# Approximate values from a learned model for known or invented materials (not calculations)

With ML-r2SCAN+rVV10 with HSE06 band edges, we obtain for In on Cd's site in MgCd3S4 in P-43m (remark: further charges may be stable) a donor level (+1/0) above Ev of 2.66 eV.

With ML-HSE06, we obtain for the hydrogen self-interstitial (Hᵢ) in H₇TaO₆ in R3 (remark: further charges may be stable) a donor level (+1/0) above Ev of 4.55 eV.

Calculations on Y on Sr's site in Sr2PO3N in Pnma with ML-r2SCAN with HSE06 band edges (remark: further charges may be stable) yield a donor level (+1/0) above Ev of 4.59 eV.

Calculations on sulfur replacing oxygen (S_O) in AlTaO₄ in C2/m with ML-HSE06 (remark: further charges may be stable) yield a donor level (+1/0) above Ev of 1.66 eV.

Calculations on Ta vacancy in TaRhSn in F-43m with ML-HSE06 (remark: further charges may be stable) yield a donor level (+1/0) above Ev of 0.55 eV.

Calculations on Ge on P's site in Ge3P4 in Fd-3m with ML-r2SCAN with HSE06 band edges (remark: further charges may be stable) yield a donor level (+1/0) above Ev of 0.24 eV.

With ML-HSE06, we obtain for barium replacing potassium (Ba_K) in K₃OI in Pm-3m (remark: further charges may be stable) a donor level (+1/0) above Ev of 2.22 eV.

With ML-HSE06, we obtain for the oxygen vacancy (V_O) in Ca₂ZrTiSn₂O₁₀ in P-1 (remark: further charges may be stable) a donor level (+1/0) above Ev of 3.58 eV.

Calculations on O vacancy in PtAl6Ge2O9 in Fm-3m with ML-DD-RSH-CAM (remark: further charges may be stable) yield a donor level (+1/0) above Ev of 2.12 eV.

With ML-HSE06, we obtain for fluorine replacing oxygen (F_O) in MgGa₂O₄ in Imma (remark: further charges may be stable) a donor level (+1/0) above Ev of 4.53 eV.

With ML-r2SCAN+rVV10 with HSE06 band edges, we obtain for fluorine replacing selenium (F_Se) in Zn₂SnSe₄ in I-4 (remark: further charges may be stable) a donor level (+1/0) above Ev of 0.98 eV.

With ML-r2SCAN with HSE06 band edges, we obtain for Ho on Zn's site in ZnTaO3F in P-1 (remark: further charges may be stable; 4f levels left out) a donor level (+1/0) above Ev of 5.00 eV.

Calculations on interstitial In in Sr3InP3 in Pnma with ML-r2SCAN+rVV10 with HSE06 band edges (remark: further charges may be stable) yield a donor level (+1/0) above Ev of 1.37 eV.

Calculations on the tellurium self-interstitial (Teᵢ) in ordered Mg₀.₂Cd₀.₈Te in I-4 with ML-r2SCAN+rVV10 with HSE06 band edges (remark: further charges may be stable) yield a donor level (+1/0) above Ev of 0.38 eV.

Calculations on the hydrogen vacancy (V_H) in Li₂B₁₂H₁₂ in P2₁/c with ML-r2SCAN with HSE06 band edges (remark: further charges may be stable) yield a donor level (+1/0) above Ev of 3.01 eV.

With ML-HSE06, we obtain for antisite phosphorus on the strontium sublattice (P_Sr) in Sr₅GeP₂ in C2 (remark: further charges may be stable) a donor level (+1/0) above Ev of 0.49 eV.

With ML-PBE0, we obtain for fluorine replacing oxygen (F_O) in SnO₂ in P2₁/c (remark: further charges may be stable) a donor level (+1/0) above Ev of 3.45 eV.

Calculations on silicon replacing gallium (Si_Ga) in Zn₃InGaO₆ in R3m with ML-r2SCAN with HSE06 band edges (remark: further charges may be stable) yield a donor level (+1/0) above Ev of 2.76 eV.

With ML-DD-RSH-CAM, we obtain for gadolinium replacing cadmium (Gd_Cd) in AgCd₂GaSe₄ in I-42m (remark: further charges may be stable; 4f levels left out) a donor level (+1/0) above Ev of 1.91 eV.

Calculations on nickel replacing tungsten (Ni_W) in WO(P₂O₇) in C2/m with ML-HSE06 (remark: further charges may be stable) yield a donor level (+1/0) above Ev of 0.56 eV.

Calculations on nickel replacing niobium (Ni_Nb) in YNbO₄ in I4₁/a with ML-r2SCAN with HSE06 band edges (remark: further charges may be stable) yield a donor level (+1/0) above Ev of 1.24 eV.

With ML-r2SCAN+rVV10 with HSE06 band edges, we obtain for manganese replacing scandium (Mn_Sc) in BaAgScSe₃ in P2₁/m (remark: further charges may be stable) a donor level (+1/0) above Ev of 0.08 eV.

With ML-r2SCAN with HSE06 band edges, we obtain for the zirconium self-interstitial (Zrᵢ) in Zr₃₁RuO₆₄ in P-42m (remark: further charges may be stable) a donor level (+1/0) above Ev of 2.93 eV.

Calculations on hydrogen in an interstitial position (Hᵢ) in Ta₄TeBr₁₂O₃ in P2/c with ML-HSE06 (remark: further charges may be stable) yield a donor level (+1/0) above Ev of 1.52 eV.

With ML-r2SCAN with HSE06 band edges, we obtain for the oxygen vacancy (V_O) in LiScO₂ in P6₃/mmc (remark: further charges may be stable) a donor level (+1/0) above Ev of 4.13 eV.

With ML-r2SCAN with HSE06 band edges, we obtain for sulfur replacing nitrogen (S_N) in MgGa₂SiN₄ in I-42m (remark: further charges may be stable) a donor level (+1/0) above Ev of 4.10 eV.

With ML-DD-RSH-CAM, we obtain for antisite oxygen on the nitrogen sublattice (O_N) in Lu₄N₂O₃ in C2/c (remark: further charges may be stable) a donor level (+1/0) above Ev of 3.76 eV.

With ML-HSE06, we obtain for selenium replacing phosphorus (Se_P) in ordered Ga₀.₇₅Al₀.₂₅P in I-42m (remark: further charges may be stable) a donor level (+1/0) above Ev of 2.27 eV.

With ML-r2SCAN with HSE06 band edges, we obtain for chlorine replacing oxygen (Cl_O) in Sr₂TiO₄ in P2₁/c (remark: further charges may be stable) a donor level (+1/0) above Ev of 4.36 eV.

With ML-HSE06, we obtain for antisite indium on the copper sublattice (In_Cu) in In₃CuTe₂SeS in P-42₁c (remark: further charges may be stable) a donor level (+1/0) above Ev of 0.89 eV.

Calculations on fluorine replacing oxygen (F_O) in CuVO₃ in R-3 with ML-HSE06 (remark: further charges may be stable) yield a donor level (+1/0) above Ev of 0.59 eV.

With ML-r2SCAN with HSE06 band edges, we obtain for beryllium replacing boron (Be_B) in CaInO(BO₃) in Ccc2 (remark: further charges may be stable) a donor level (+1/0) above Ev of 1.12 eV.